Estimated by a model fitted to DFT

Within surrogate r²SCAN+rVV10, P213 RuSi(110) on F-43m CdTe(110) is found to have a W_sep of 1.41 J/m². LaB6(111) with a Ti6O(0001) overlayer was studied in surrogate r²SCAN+rVV10, where its W_sep equals 4.05 J/m².